Neural-network predictions for materials that may not exist (not first-principles results):

Q: What does ML-r2SCAN with HSE06 band edges give for a sulfur-site vacancy in SnCuAsS (R3m) (under the most favorable growth conditions for the defect) (remark: further charges may be stable)?
A: The formation energy ΔEf with the Fermi level at the center of the bandgap is 0.96 eV.

Task: estimate the ML model of the study of a defect (r2SCAN+rVV10, against HSE06's band edges, with one trapped carrier's self-interaction removed) result for K on Ra's site in Ra4GeSiS8 (Pmc21) (remark: further charges may be stable).
Answer: formation energy of the defect with the Fermi level at mid-gap, under growth conditions that favour it -0.41 eV

Task: estimate the ML-r2SCAN with HSE06 band edges result for lithium substituting for magnesium in BeMgSe2 (I-42d) (under the most favorable growth conditions for the defect) (remark: further charges may be stable).
Answer: formation energy ΔEf with the Fermi level at the center of the bandgap -0.23 eV

Q: What does ML-r2SCAN with HSE06 band edges give for O vacancy in V2SiO5 (I41/amd) (in the growth that favours it most) (remark: further charges may be stable)?
A: The formation energy ΔEf with the Fermi level at the center of the bandgap is 1.79 eV.

Q: What does ML-r2SCAN+rVV10 with HSE06 band edges give for Cl on O's site in In2O3 (Cc) (in the growth that favours it most) (remark: further charges may be stable)?
A: The formation energy ΔEf with the Fermi level at the center of the bandgap is -0.28 eV.

Q: What does ML-r2SCAN+rVV10 with HSE06 band edges give for a sulfur-on-tellurium antisite in SnHgCd2Te2S2 (C2) (under the most favorable growth conditions for the defect) (remark: further charges may be stable)?
A: The formation energy ΔEf with the Fermi level at the center of the bandgap is -0.01 eV.

Task: estimate the ML model of the study of a defect (r2SCAN, against HSE06's band edges) result for antimony substituting for tin in ordered Sn0.75Ge0.25O2 (Immm) (remark: further charges may be stable).
Answer: formation energy of the defect with the Fermi level at mid-gap, under growth conditions that favour it -1.53 eV

Q: What does ML-r2SCAN with HSE06 band edges give for a zirconium-on-silicon antisite in Zr2SiO6 (P-1) (under the most favorable growth conditions for the defect) (remark: further charges may be stable)?
A: The formation energy ΔEf with the Fermi level at the center of the bandgap is 1.63 eV.

Q: What does an ML model of the study of a defect (r2SCAN, against HSE06's band edges) give for Ga on Ge's site in GePoO4 (I41/amd) (remark: further charges may be stable)?
A: The formation energy of the defect with the Fermi level at mid-gap, under growth conditions that favour it is -0.05 eV.

Task: estimate the ML-r2SCAN with HSE06 band edges result for zinc substituting for indium in ordered In0.5Ga0.5P (P-4m2) (under the most favorable growth conditions for the defect) (remark: further charges may be stable).
Answer: formation energy ΔEf with the Fermi level at the center of the bandgap -0.07 eV

Task: estimate the ML-r2SCAN+rVV10 with HSE06 band edges result for scandium substituting for magnesium in Sn2HgMgAs4 (I-4) (under the most favorable growth conditions for the defect) (remark: further charges may be stable).
Answer: formation energy ΔEf with the Fermi level at the center of the bandgap 0.82 eV

Q: What does ML-r2SCAN with HSE06 band edges give for boron substituting for germanium in CuNaSeGeO4 (C2/c) (under the most favorable growth conditions for the defect) (remark: further charges may be stable)?
A: The formation energy ΔEf with the Fermi level at the center of the bandgap is 0.72 eV.